# A fitted model's guesses for real and hypothetical materials (not calculations)

ML-r2SCAN+U predicts that Ba8CePu3Co4O24 in I4/mmm has a Debye temperature from the mean phonon frequency of 515 K. ML-r²SCAN predicts that Zr3Te2S2 in P4/mmm has a Debye temperature from the mean phonon frequency of 322 K.